Estimates, from a fitted model

"H5SnB2I3O","ML-estimated electron affinity χ","2.72 eV"